# Neural-network predictions for possibly hypothetical materials (not calculations)

At the ML-r2SCAN+rVV10 level, a-Zn<sub>0.37</sub>Sn<sub>0.32</sub>Na<sub>0.31</sub>O<sub>1.165</sub> (remark: a learned potential made the glass) shows a formation energy per atom of -1.73 eV/atom.